At the ML-r²SCAN+rVV10 with HSE06 band edges level, monolayer PdSe2 contacted by Rh(111) (remark: this method failed a lab check) shows an electron barrier of 1.02 eV.

At the ML-r²SCAN level, an In4Zn5(0001) slab (P-3m1) shows an adsorption energy of S by r2SCAN of -0.57 eV.

At the ML-r²SCAN with hybrid band edges level, a-Tb2Zr2O7 deposited on 4H-SiC (remark: a learned potential made the glass; this method failed a lab check; 4f levels left out) shows an electron barrier of 0.22 eV.

According to ML-PBE0, UNa2GeO6 (P4_2/m) has a predicted band gap of 5.24 eV.

At the ML-r²SCAN+rVV10 with HSE06 band edges level, the TiSe2(0001) [P-3m1]/AlSb(110) [F-43m] interface, fit 3 (remark: this method failed a lab check) shows an electron barrier of 1.16 eV.

According to ML-r²SCAN, NbY2N2 (R-3m) has a predicted band gap of 0.00 eV.

At the ML-PBEsol level, an In3CdCs(100) slab (I4mm) shows a surface energy of 0.44 J/m2.

At the ML-r²SCAN level, a-Fe49Nb10Ti5B36 (at.%) (remark: a learned potential made the glass) shows a density of 6.96 g/cm³.